A fitted model's guesses for real and hypothetical materials (not simulated directly).

ML-r2SCAN+rVV10 and r2SCAN run on Li2ZnSnTeS3 (Cm) finished: highest piezoelectric harvester figure of merit = 0.89 GPa